Estimates, from a fitted model

Columns: ML-estimated atomic volume [Å³]; ML-estimated highest phonon frequency [cm⁻¹]; ML-estimated Debye temperature θ_D [kelvin]
gallium aluminum oxide Ga0.12Al1.88O3: 8.75, 820, 950
Ca4.85Tb0.15P12Rh19: 14.87, 440, 370
Rb6As10WO21: 18.38, 880, 220
Tb2B5H7Ru4O14: 10.45, 2500, 420
Te6IBrF6: 25.3, 410, 160
Lu0.97Sc0.03Cu5: 14.30, 280, 300
calcium cobalt nitride Ca6CoN5 (P6_3/mcm, no. 193): 17.22, 760, 420
La7Sb11O4: 26.5, 330, 220
Sc4BBr6: 25.4, 590, 210
Tb3CuNClO3: 15.43, 710, 330
ZnCo2PH7O9: 8.76, 3200, 470
Ho2BaTe2Se2O14: 15.02, 870, 290
dysprosium aluminum boride DyAl3B2: 14.37, 700, 550
Li2SeMo2S9: 22.0, 560, 230
yttrium zinc antimonide Y2ZnSb2 (Cmc2_1, no. 36): 26.1, 210, 270
BaNaBe2B2O6F: 10.99, 1400, 490
Dy3GaNiSe7: 22.9, 270, 240
Sr3Ga6Si2O16 (P-1): 12.56, 1000, 460
iron ruthenium boride Fe0.35Ru6.65B3: 11.37, 590, 460
Rb2NaSc0.99Mn0.01F6: 15.97, 510, 350
RhS (P63/mmc): 14.46, 340, 370
RbHfSb5O11F (Cc): 16.78, 840, 260
BBiWO6: 12.52, 1300, 340
CaCoIn4 intermetallic: 22.2, 220, 240
LaEr2Ta3Mn2O14: 12.50, 850, 410
VTaH5NO6 (Pca2_1, no. 29): 10.35, 2900, 340
ZnBaTeCl2O3: 20.8, 690, 230
Ag2OF5: 13.68, 730, 210
indium niobium ruthenium oxide InNb0.95Ru0.05O4: 12.15, 850, 460
CdH2La2ClN3: 15.77, 2200, 270
CrH3C3O6: 11.88, 2900, 370
PrAs2H7O7: 11.31, 2500, 310